# Values estimated by a neural network for possibly hypothetical materials

LiCdBTe3 (P-6), at 300 K by ML-r2SCAN -> isotopically pure lattice thermal conductivity 1.9 W/(m K)